{"formula": "Tm₂O₂S(0001) covered by TiAlN₂(001) [rock salt (100)]", "xc": "ML-r2SCAN+rVV10", "remark": "this method failed a lab check", "work of separation [J/m²]": 1.49}
{"formula": "Fm-3m SrS(100) on Pnma CsPbBr3(010)", "xc": "ML-r2SCAN+rVV10", "remark": "this method failed a lab check", "work of separation [J/m²]": 0.62}
{"formula": "P-3m1 CaZn2P2(0001) on I4/mmm Rb2HgO2(110)", "xc": "ML-r2SCAN+rVV10", "remark": "this method failed a lab check", "work of separation [J/m²]": 0.66}
{"formula": "NaBr(100) covered by AlB2-type YSi₂(101̄0)", "xc": "ML-r2SCAN+rVV10", "remark": "this method failed a lab check", "work of separation [J/m²]": 0.29}
{"formula": "Ba₂CaWO₆(001) covered by MgF₂(101)", "xc": "ML-r2SCAN+rVV10", "remark": "this method failed a lab check", "work of separation [J/m²]": 1.18}
{"formula": "Pnma HfSi(210) on I4/mmm Bi2O2Te(112)", "xc": "ML-r2SCAN+rVV10", "remark": "this method failed a lab check", "work of separation [J/m²]": 1.53}
{"formula": "RbYS₂(0001) covered by Si₂N₂O(110), coincidence cell 2", "xc": "ML-r2SCAN+rVV10", "remark": "this method failed a lab check", "work of separation [J/m²]": 0.32}
{"formula": "Fm-3m PaN(100) on Pmna PdP2O6(210)", "xc": "ML-r2SCAN+rVV10", "remark": "this method failed a lab check", "work of separation [J/m²]": 2.96}